Neural-network predictions for real and hypothetical materials (not simulated directly)

Task: estimate the ML-r2SCAN result for CoGaGe [P4/nmm, tetragonal].
Answer: small-sphere absorption in water over the 700–1350 nm range 6.3 μm²/μm³

Q: What does ML-r2SCAN give for Au₈Zn₂As [Immm, orthorhombic]?
A: The absorptive part of the interband relative permittivity at 1 eV is 52.